PtIn2/3C-SiC(001) interface
functional: ML-r2SCAN with HSE06 band edges
remark: this method failed a lab check
barrier height Φ_Bn: 0.77 eV

rhombohedral potassium dysprosium bismuth selenide (K4Dy3BiSe8) (space group #166), K(i) migration, ion charge: 1, path: the easiest
functional: ML-HSE06 on a learned potential's paths
activation barrier for hopping: 0.38 eV

Al0.0625Ga0.9375N/Mg0.1875Zn0.8125O on GaN(0001)
functional: ML-HSE06 + spin-orbit coupling
remark: this method failed a lab check
VBM of Al0.0625Ga0.9375N relative to Mg0.1875Zn0.8125O: 0.01 eV

Al-B-O glass (cation ratio Al:B = 91:9)
functional: ML-r2SCAN+rVV10
remark: a learned potential made the glass
dens.: 3.09 g/cc

Zr3ScGa3 (space group C2/m), (31-1) surface
functional: ML-DFT-r2SCAN
electron work function: 4.04 eV

tetragonal lithium zinc aluminum selenide (LiZn2AlSe4) (space group #121), (101)-oriented surface, from the bulk band edges
functional: ML-DFT-r2SCAN
ionization energy: 6.10 eV

a-SiO2/a-HfO2 interface with Dy–Tc oxide interlayer (cation ratio 50:50)
functional: ML-DFT-r2SCAN
remark: a learned potential made the glass; this method failed a lab check; the HfO2 is largely crystalline
change in threshold voltage: -0.288 V

cubic Mn-Co-Ga compound MnCo6Ga (space group #225)
functional: ML-DFT-r2SCAN
estimated energy gap: 0.00 eV

tetragonal Ta12NiGe4F (space group #134)
functional: ML-DFT-r2SCAN
formation enthalpy: -0.44 eV per atom

SiGe (Ge fraction 0.875)/AlAs heterostructure, pseudomorphic on Ge(001)
functional: ML-HSE06 + spin-orbit coupling
remark: this method failed a lab check
VBM of Si0.125Ge0.875 relative to AlAs: 1.14 eV

trigonal Ba-La-Bi-Pd compound Ba8La18Bi9Pd2 (space group #164)
functional: ML-DFT-r2SCAN
plasma energy ħω_p: 1.45 eV

Al(111)/LiCl(001) interface
functional: ML-r2SCAN+rVV10 with HSE06 band edges
barrier height Φ_Bn: 3.80 eV